Estimates for ideal, clean interfaces

ML-predicted r2SCAN+rVV10 predicts that a tetragonal Nb3Si2(100)/tetragonal niobium tetratelluride (100) stack has a work of separation of 2.19 J/m^2.

ML-predicted r2SCAN+rVV10 predicts that a rhombohedral nickel subsulfide (10-11)/tetragonal dimolybdenum boride (211) stack has a work of separation of 3.05 J/m^2.